ML estimates for known or invented materials (not simulated directly).

compound & theory & remark & result \\
\hline
amorphous Hf79Si11Fe10 oxide & ML-DFT (r2SCAN) & a learned potential made the glass & static relative permittivity 16.7 \\
InAlAs2(110) with an YPt3 overlayer & ML-r²SCAN with HSE06 band edges & this method failed a lab check & electron injection barrier 0.58 eV \\